Estimates for ideal, clean interfaces

formula & functional & remark & work of separation (WoS) [J m-2] \\
\hline
cubic BaZrO$_{3}$(110)/mullite-type Bi$_{2}$Al$_{4}$O$_{9}$(100) & ML-r2SCAN+rVV10 & - & 1.2 \\
I-42m NiSi3P4(102) on F-43m BeS(110) & ML-r2SCAN+rVV10 & - & 0.3 \\
orthorhombic PtSi(101)/AlB2-type YbSi$_{2}$(10$\bar{1}$1) & ML-r2SCAN+rVV10 & - & 2.3 \\
Cmcm TiSi2(010) on P42/n Nb3Si(100) & ML-r2SCAN+rVV10 & - & 4 \\
tetragonal CuAl$_{2}$(211)/face-centered cubic Pt(111) & ML-r2SCAN+rVV10 & - & 4.6 \\
I4/mcm Ir3Si(001) on Pnma Ir3Si4(100) & ML-r2SCAN+rVV10 & - & 4.6 \\
P63/mmc Hf(10-11) on I4/mmm Y2BiO2(101) & ML-r2SCAN+rVV10 & - & 2.4 \\
orthorhombic Mo$_{2}$C(010)/cubic GaN(110) & ML-r2SCAN+rVV10 & this method failed a lab check: work of separation & 3.1 \\